Estimated by a model fitted to DFT

Task: estimate the surrogate r2SCAN+rVV10 result for the interface between Al(111) and Al-terminated Ti$_{3}$AlC$_{2}$(0001) (remark: this method has passed no lab check, and failed one on pairs that react).
Answer: work of separation 2.15 J/m2

Q: What does surrogate r2SCAN+rVV10 give for Pm-3m SrHg(100) on P-3m1 La2O2S(01-11) (remark: this method failed a lab check: work of separation)?
A: The work of separation is 0.86 J/m2.

Task: estimate the surrogate r2SCAN+rVV10 result for Pt(001) on BeO(11−20) (wurtzite structure) (remark: this method failed a lab check: a work of adhesion's change between two substrates).
Answer: work of separation 0.82 J/m2

Q: What does surrogate r2SCAN+rVV10 give for cubic TaC(100) on top of cubic TiW(100) [bcc (100)]?
A: The work of separation is 5.2 J/m2.

Task: estimate the surrogate r2SCAN+rVV10 result for face-centered cubic Pt(111) on top of β-Li$_{3}$Sb(111) (remark: this method failed a lab check: work of separation).
Answer: work of separation 1.88 J/m2

Q: What does surrogate r2SCAN+rVV10 give for orthorhombic Ru$_{5}$Si$_{3}$(110) on top of AlB2-type ThNi$_{2}$(10$\bar{1}$0)?
A: The work of separation is 4.93 J/m2.

Q: What does surrogate r2SCAN+rVV10 give for TiO$_{2}$(110) (P4$_{2}$/mnm) on top of matlockite-type BaHCl(001)?
A: The work of separation is 0.41 J/m2.

Q: What does surrogate r2SCAN+rVV10 give for tetragonal BaTe$_{2}$(100) on top of trigonal Ag$_{2}$BaS$_{2}$(0001)?
A: The work of separation is 0.71 J/m2.